Estimates from a network trained on simulations

crystal	symmetry	functional	result
Br3Cl9Se4Zr2	P-6m2	ML-r²SCAN+rVV10	effective mass of a hole (m*h) 4 m_e
CdNa2S4Si	Pmn2_1	ML-r²SCAN, without spin-orbit coupling, averaged at 300 K, over all directions	avg. mh* 1.9 m_e
Au3Gd3Sb4	I-43d	ML-r²SCAN+rVV10	effective mass of a hole (m*h) 1.3 m_e
K4Se8TiZn2Zr	Pc	ML-r²SCAN+rVV10	effective mass of a hole (m*h) 1.2 m_e
CoO6SnTl2	R3	ML-r²SCAN+U, averaged at 300 K	avg. mh* 4 m_e
F4NaTl	I4_1/a	ML-r²SCAN+rVV10	effective mass of a hole (m*h) 9 m_e
RbDyMo2O8	Pbcn	ML-r2SCAN meta-GGA	effective mass of a hole (m*h) 4 m_e
Al2BeTe4	I-4	ML-r²SCAN+rVV10	effective mass of a hole (m*h) 0.6 m_e
LiC5H3O2N4·2H2O	P1	ML-r²SCAN+rVV10	effective mass of a hole (m*h) 6 m_e
Ag6Br3Cl3I8Te2	C2	ML-r²SCAN+U+rVV10	effective mass of a hole (m*h) 1.5 m_e
Bi4(P2Se6)3	P-1	ML-r²SCAN+rVV10	effective mass of a hole (m*h) 1.8 m_e
C8H8ClNO6	P-1	ML-r²SCAN+rVV10	effective mass of a hole (m*h) 9 m_e
C24H30N4CoS2	P-1	ML-r²SCAN+rVV10	effective mass of a hole (m*h) 21 m_e
Ba3Ga10O20Si	C2/m	ML-r2SCAN meta-GGA	effective mass of a hole (m*h) 6 m_e
Cr2K2MnO6	C2/m	ML-r²SCAN+rVV10	effective mass of a hole (m*h) 7 m_e
AlGaIn2Se6	C2/c	ML-r²SCAN+rVV10	effective mass of a hole (m*h) 1.3 m_e